Estimated by a model fitted to DFT

According to surrogate r²SCAN+rVV10, P63/mmc Sc2O2S(0001) on I41/amd TbVO4(100) has a work of separation of 1.13 J/m². According to surrogate r²SCAN+rVV10, Fd-3m LaNi2(110) on Pca21 HfO2(110) (remark: this method failed a lab check: work of separation) has a work of separation of 2.23 J/m². At the surrogate r²SCAN+rVV10 level, a Co2B(101) [I4/mcm]/HoN(100) [Fm-3m] junction (remark: this method failed a lab check: work of separation) shows a work of separation of 2.37 J/m². According to surrogate r²SCAN+rVV10, a TiTc(111) [Pm-3m]/YH2(111) [Fm-3m] junction has a work of separation of 2.5 J/m². According to surrogate r²SCAN+rVV10, a LaNi2(110) [Fd-3m]/Pt(100) [Fm-3m] junction has a work of separation of 4.45 J/m². At the surrogate r²SCAN+rVV10 level, an Au(100) [Fm-3m]/MgSb2O6(100) [P4_2/mnm] junction (remark: this method failed a lab check: work of separation) shows a work of separation of 0.82 J/m². At the surrogate r²SCAN+rVV10 level, an YSi2(001) [I4_1/amd]/Pt5Se4(001) [P2_1/c] junction shows a work of separation of 1.67 J/m². According to surrogate r²SCAN+rVV10, scheelite-structured CaWO4(112) with a Sr(001) overlayer (remark: this method failed a lab check: a work of adhesion's change between two substrates) has a work of separation of 0.87 J/m². According to surrogate r²SCAN+rVV10, a PdSi(111) [Pnma]/Cu(100) [Fm-3m] junction has a work of separation of 2.97 J/m². At the surrogate r²SCAN+rVV10 level, a Co(0001) [P6_3/mmc]/ErMg(100) [Pm-3m] junction shows a work of separation of 3.26 J/m². At the surrogate r²SCAN+rVV10 level, a ZrW2(110) [Fd-3m]/LiAlGe(110) [F-43m] junction (remark: this method failed a lab check: work of separation) shows a work of separation of 2.92 J/m². At the surrogate r²SCAN+rVV10 level, a La(111) [Fm-3m]/CuAlS2(110) [I-42d] junction (remark: this method failed a lab check: work of separation) shows a work of separation of 1.7 J/m².